Learned estimates of DFT results for materials that may not exist:

With ML-r2SCANh, we obtain for Ag1 Bi5 S8 in C2/m, #12 a predicted bandgap of 1.27 eV.

With ML-r²SCAN, we obtain for Ba1 Br4 Cs2 in Pbam, #55 a predicted bandgap of 4.78 eV.

With ML-r²SCAN, we obtain for B2 Co2 Ho1 Ni1 in Cmmm, #65 (remark: 4f levels left out) a predicted bandgap of 0.00 eV.

With ML-r2SCAN+rVV10, we obtain for copper monosulfide in F4̄3m, #216 a predicted bandgap of 0.00 eV.

Calculations on YOs2 in P63/mmc with ML-r²SCAN yield a predicted bandgap of 0.00 eV.

Calculations on F7 Lu5 O4 in C2, #5 with ML-r²SCAN yield a predicted bandgap of 5.65 eV.

With ML-r2SCAN+U, we obtain for Ba3Co6IrRu2O15 in Cc a predicted bandgap of 0.32 eV.

Calculations on PbAl3 in P-4m2 with ML-r²SCAN yield a predicted bandgap of 0.00 eV.